formula; symmetry; functional; estimated band gap [eV]
C3H5N13O2; C2/c; ML-HSE06 hybrid DFT; 4.39